ML estimates for known or invented materials (not calculations):

At the ML-DFT (r2SCAN) level, a neutral S vacancy in Pd3S8 [R-3] (S-rich) shows a defect formation enthalpy ΔHf of 0.42 eV.
At the ML-DFT (r2SCAN) level, a neutral Se vacancy in Mg8TeSe7 [F-43m] (Se-rich) shows a defect formation enthalpy ΔHf of 4.53 eV.
At the ML-DFT (r2SCAN) level, a neutral N vacancy in Ca3Al2N4 [Pnna] (N-rich) shows a defect formation enthalpy ΔHf of 4.51 eV.
At the ML-DFT (r2SCAN) level, a neutral N vacancy in NaB4Si2N3 [C2/c] (N-rich) shows a defect formation enthalpy ΔHf of 6.69 eV.
According to ML-DFT (r2SCAN), a neutral In vacancy in BiNiIn2 [Cmcm] (In-rich) has a defect formation enthalpy ΔHf of 0.82 eV.
At the ML-DFT (r2SCAN) level, a neutral Nd monovacancy (V_Nd) in NdAu2Al3 [P6/mmm] (Nd-rich) shows a defect formation enthalpy ΔHf of 3.70 eV.
According to ML-r2SCAN+rVV10, a neutral O monovacancy (V_O) in NbO4 [C2/c] (O-rich) has a defect formation enthalpy ΔHf of 0.30 eV.
At the ML-DFT (r2SCAN) level, a neutral O monovacancy (V_O) in InAsO4 [Cmcm] (O-rich) shows a defect formation enthalpy ΔHf of 2.40 eV.